Properties predicted by machine learning for known or invented materials (not simulated directly):

crystal, space group, system, method, "average LTC at 300 K excluding isotope scattering, from r2SCAN Boltzmann transport calculations [W m-1 K-1]"
Al6O12Te, "P6, hexagonal", temperature: 300, ML-r2SCAN meta-GGA, 19.3